Estimated by a model fitted to DFT

We ran ML-predicted r2SCAN+rVV10 on fcc Pd (110) on top of orthorhombic Na3AgO2 (011) (remark: this method failed a lab check: work of separation) and found that its ideal work of separation is 1.3 J m⁻².

We ran ML-predicted r2SCAN+rVV10 on cubic Ni3Ge (110) on top of tetragonal TaO2 (100) and found that its ideal work of separation is 2.1 J m⁻².

We ran ML-predicted r2SCAN+rVV10 on P63mc Ru7B3(0001) on Im-3m Mo(111) and found that its ideal work of separation is 5.7 J m⁻².

When tetragonal Zr2Si (211) on top of WC-type MoP (10-11) is calculated with ML-predicted r2SCAN+rVV10, the ideal work of separation is 3.7 J m⁻².

When Cmcm LaRh(111) on P63/mmc Hf(10-10) is calculated with ML-predicted r2SCAN+rVV10, the ideal work of separation is 3.2 J m⁻².

We ran ML-predicted r2SCAN+rVV10 on Mo (110)/InTaO4 (010) (remark: this method failed a lab check: a work of adhesion's change between two substrates) and found that its ideal work of separation is 2.4 J m⁻².

When δ-Ni2Si (001) on top of hexagonal Ti (0001) is calculated with ML-predicted r2SCAN+rVV10, the ideal work of separation is 4.8 J m⁻².

When Mo(110) on B-ended MgB2(10−14) (aluminium diboride structure) is calculated with ML-predicted r2SCAN+rVV10 (remark: this method has passed no lab check, and failed one on pairs that react), the ideal work of separation is 3.4 J m⁻².

When cubic RhSi (100) on top of rhombohedral LiRhO2 (10-14) is calculated with ML-predicted r2SCAN+rVV10 (remark: this method failed a lab check: work of separation), the ideal work of separation is 1.9 J m⁻².

When cubic Ca (111) on top of cubic Pd3Sn (111) is calculated with ML-predicted r2SCAN+rVV10, the ideal work of separation is 2.5 J m⁻².

When Im-3m Fe(110) on P63/mmc Os(0001) is calculated with ML-predicted r2SCAN+rVV10, the ideal work of separation is 5.8 J m⁻².

We ran ML-predicted r2SCAN+rVV10 on hexagonal LaGa2 (0001) on top of cubic MgPd (111) and found that its ideal work of separation is 2.9 J m⁻².

When wurtz-stannite Cu2HgSiS4 (110) on top of tetragonal SnO2 (100) is calculated with ML-predicted r2SCAN+rVV10, the ideal work of separation is 0.4 J m⁻².

When R-3m NaInS2(10-14) on F-43m ZnS(100) is calculated with ML-predicted r2SCAN+rVV10, the ideal work of separation is 0.7 J m⁻².

When Ga (010)/Mo5Si3 (101) is calculated with ML-predicted r2SCAN+rVV10 (remark: this method has passed no lab check, and failed one on pairs that react), the ideal work of separation is 3 J m⁻².

When tetragonal Sn (101) on top of β-TeO3 (10-11) is calculated with ML-predicted r2SCAN+rVV10 (remark: this method failed a lab check: work of separation), the ideal work of separation is 2.9 J m⁻².

When I4/mmm WSi2(001) on P41212 SiO2(100) is calculated with ML-predicted r2SCAN+rVV10 (remark: this method failed a lab check: work of separation), the ideal work of separation is 2.5 J m⁻².

When face-centered cubic Ni (100) on top of α-ZnAl2S4 (100) is calculated with ML-predicted r2SCAN+rVV10 (remark: this method failed a lab check: work of separation), the ideal work of separation is 2.6 J m⁻².

When Fm-3m LaTe(100) on F-43m ScAuSn(100) is calculated with ML-predicted r2SCAN+rVV10 (remark: this method failed a lab check: work of separation), the ideal work of separation is 1.6 J m⁻².

We ran ML-predicted r2SCAN+rVV10 on cubic YPt3 (110) on top of hexagonal PtSn (10-11) and found that its ideal work of separation is 3.3 J m⁻².

We ran ML-predicted r2SCAN+rVV10 on orthorhombic MgB4 (001) on top of β-ThCl4 (101) and found that its ideal work of separation is 0.7 J m⁻².

When hexagonal LaGa2 (10-11) on top of fcc Co (111) is calculated with ML-predicted r2SCAN+rVV10, the ideal work of separation is 2.8 J m⁻².

When orthorhombic YGe (001) on top of tetragonal AuI (001) is calculated with ML-predicted r2SCAN+rVV10 (remark: this method failed a lab check: work of separation), the ideal work of separation is 0.7 J m⁻².

When P6222 TaGe2(10-11) on I41md NbAs(001) is calculated with ML-predicted r2SCAN+rVV10, the ideal work of separation is 3.8 J m⁻².

When cubic YMg (100) on top of hexagonal Hf (0001) is calculated with ML-predicted r2SCAN+rVV10, the ideal work of separation is 2.6 J m⁻².

When Fm-3m Ag(100) on P21/m TaS3(10-2) is calculated with ML-predicted r2SCAN+rVV10, the ideal work of separation is 0.6 J m⁻².

We ran ML-predicted r2SCAN+rVV10 on tetragonal MnAl (001) on top of rhombohedral Sr2NI (11-20) (remark: this method failed a lab check: work of separation) and found that its ideal work of separation is 1.2 J m⁻².

We ran ML-predicted r2SCAN+rVV10 on rhombohedral Ba3Nb2O8 (01-12) on top of rhombohedral SmSI (0001) and found that its ideal work of separation is 0.3 J m⁻².

When Pnma Ni2Si(100) on Fm-3m RbCl(100) is calculated with ML-predicted r2SCAN+rVV10 (remark: this method failed a lab check: work of separation), the ideal work of separation is 0.6 J m⁻².

We ran ML-predicted r2SCAN+rVV10 on W (110)/LaInO3 (100) (remark: this method failed a lab check: a work of adhesion's change between two substrates) and found that its ideal work of separation is 2.7 J m⁻².

When cubic LaB6 (111) on top of MAX-phase V2GaC (0001) is calculated with ML-predicted r2SCAN+rVV10, the ideal work of separation is 4 J m⁻².

We ran ML-predicted r2SCAN+rVV10 on P42/mnm RuO2(110) on R-3m Ca2AsI(0001) (remark: this method failed a lab check: work of separation) and found that its ideal work of separation is 0.3 J m⁻².